Machine-learning estimates, not calculations

When the Cl-Na pair (Cl_i–Na_i) in 3C-silicon carbide is calculated with surrogate HSE06, the binding energy for Cl_i^{1-} + Na_i^{1+} → (Cl_i-Na_i)^{0} (positive if bound) is 0.9 eV.
We ran ML-predicted r²SCAN on Ta_i diffusion in gallium antimonide (space group F-43m, #216) (zinc-blende, neutral) and found that its migration barrier is 1.43 eV.
When N on O's site next to interstitial Hf in HfZrO4 (space group Pc) (an ordered alloy) is calculated with ML-estimated HSE06, the binding energy for Fermi level at the host's own trapped hole's level (positive if bound) is -2.99 eV.
When C migration by the vacancy mechanism in ZnTe (space group F-43m) (zinc-blende, on Te's site, paired with a vacancy of Te, charge -2) is calculated with ML-HSE06, the migration barrier is 2.23 eV.
We ran surrogate HSE06 on a defect pair of As at the O position and vanadium in an interstitial position in antiferrodistortive strontium titanate and found that its binding energy for As_O^{1-} + vanadium_i^{1+} → (As_O-vanadium_i)^{0} (positive if bound) is 0.5 eV.
We ran surrogate HSE06 on the B-Lu pair (B_Ge–Lu_Ge) in quartz-type germanium dioxide and found that its binding energy for B_Ge^{0} + Lu_Ge^{0} → (B_Ge-Lu_Ge)^{0} (positive if bound) is 1.62 eV.
We ran ML-HSE06 on the Br-Re pair (Br_O–Re_Si) in alpha-quartz silica and found that its binding energy for neutral pair from neutral constituents (positive if bound) is 2.2 eV.
When the Lu-C pair (Lu_Si–C_i) in diamond cubic silicon (space group Fd-3m, #227) is calculated with ML-predicted HSE06 (remark: shallow levels aren't counted), the (0/1+) donor level above the valence band is 0.37 eV.
We ran surrogate HSE06 on C on P's site next to Li on In's site in zinc-blende InP (space group F-43m) and found that its binding energy for C_P^{1-} + Li_In^{2-} → (C_P-Li_In)^{3-} (positive if bound) is -0.89 eV.
When Hf on Ga's site next to Mg on Ga's site in wurtzite GaN (space group P63mc) is calculated with estimated HSE06, the binding energy for neutral pair from neutral constituents (positive if bound) is 3.61 eV.
We ran ML-predicted HSE06 on As on O's site next to Zr on La's site in hexagonal La2O3 (space group P-3m1) (remark: shallow levels aren't counted) and found that its (2-/0) transition level above the valence band is 4.87 eV.
When the F-Se pair (F_O–Se_O) in wurtzite zinc oxide (space group P63mc, #186) is calculated with ML-HSE06, the binding energy for F_O^{1+} + Se_O^{0} → (F_O-Se_O)^{1+} (positive if bound) is 0.08 eV.
When the Li-Ni pair (Li_i–Ni_i) in wurtzite aluminum nitride (space group P63mc, #186) is calculated with ML-estimated HSE06, the binding energy for Li_i^{1+} + Ni_i^{2+} → (Li_i-Ni_i)^{3+} (positive if bound) is -0.98 eV.
We ran ML-estimated HSE06 on the Ga-K pair (Ga_Mo–K_i) in 2H-molybdenum disulfide (space group P63/mmc, #194) and found that its binding energy for neutral pair from neutral constituents (positive if bound) is 1.94 eV.
When the Nb-Ni pair (Nb_Mg–Ni_i) in magnesium oxide (space group Fm-3m, #225) is calculated with surrogate HSE06 (remark: shallow levels aren't counted), the (1+/2+) double donor level above the valence band is 3.61 eV.
When the K-Li pair (K_Al–Li_Al) in alpha-alumina (space group R-3c, #167) is calculated with ML-estimated HSE06 (remark: shallow levels aren't counted), the (0/1+) donor level above the valence band is 0.81 eV.
We ran ML-predicted HSE06 on Si on Hf's site next to interstitial Cr in monoclinic HfO2 (space group P21/c) and found that its binding energy for Si_Hf^{0} + Cr_i^{0} → (Si_Hf-Cr_i)^{0} (positive if bound) is 1.42 eV.
When Re migration by the interstitial mechanism in Si3N4 (space group P63/m) (β-phase, charge 0) is calculated with estimated r²SCAN, the migration barrier is 1.01 eV.
We ran ML-HSE06 on the N-Ce pair (N_O–Ce_i) in ceria (CeO2) (space group Fm-3m, #225) and found that its binding energy for N_O^{3+} + Ce_i^{3+} → (N_O-Ce_i)^{6+} (positive if bound) is -0.74 eV.
We ran surrogate HSE06 on the F-Li pair (F_i–Li_i) in bixbyite indium oxide (space group Ia-3, #206) and found that its binding energy for Fermi level in the middle of the gap (positive if bound) is 0.7 eV.
When the P-W pair (P_In–W_In) in IGZO (space group P2/m, #10) (chemically ordered alloy) is calculated with ML-predicted HSE06, the binding energy for Fermi level in the middle of the gap (positive if bound) is -0.89 eV.
We ran ML-HSE06 on a vacancy of Se next to interstitial Co in 2H-WSe2 (space group P63/mmc) (remark: shallow levels aren't counted) and found that its (0/1+) donor level above the valence band is 0.47 eV.
When the Na-N pair (Na_Ti–N_i) in anatase (titanium dioxide) is calculated with ML-estimated HSE06, the binding energy for Fermi level at the host's own trapped hole's level (positive if bound) is -0.72 eV.
We ran ML-estimated HSE06 on Sn on Zr's site next to interstitial O in monoclinic ZrO2 (space group P21/c) and found that its binding energy for Sn_Zr^{0} + O_i^{2+} → (Sn_Zr-O_i)^{2+} (positive if bound) is 0.13 eV.
We ran ML-estimated HSE06 on S migration by the vacancy mechanism in LiTaO3 (space group R3c) (rhombohedral, on O's site, paired with a vacancy of O, charge 0) and found that its migration barrier is 3.56 eV.
We ran ML-predicted HSE06 on Ba on Zn's site next to interstitial N in zinc-blende ZnSe (space group F-43m) and found that its binding energy for Fermi level at the valence band maximum (positive if bound) is 0.32 eV.
When Re migration by the vacancy mechanism in Sc2O3 (space group Ia-3) (bixbyite, on Sc's site, paired with a vacancy of Sc, charge -2) is calculated with ML-estimated r²SCAN, the migration barrier is 3.24 eV.
When diffusion of Ge-site Ga via Ge vacancies in germanium (space group Fd-3m, #227) (diamond-cubic, neutral) is calculated with estimated r²SCAN, the migration barrier is 0.88 eV.
When the N-Te pair (N_O–Te_O) in monoclinic gallium oxide is calculated with ML-HSE06 (remark: shallow levels aren't counted), the (1-/1+) transition level above the valence band is 2.61 eV.
We ran ML-estimated HSE06 on Ti_i diffusion in cadmium telluride (space group F-43m, #216) (zinc-blende, +4 charge state) and found that its migration barrier is 1.35 eV.
We ran estimated HSE06 on the W-vacancy pair (W_Si–V_Si) in hafnium silicate (space group I41/amd, #141) (remark: shallow levels aren't counted) and found that its (4-/3-) transition level above the valence band is 5.44 eV.
We ran estimated HSE06 on the C-Y pair (C_F–Y_Ca) in fluorite calcium fluoride and found that its binding energy for Fermi level at the conduction band minimum (positive if bound) is 0.69 eV.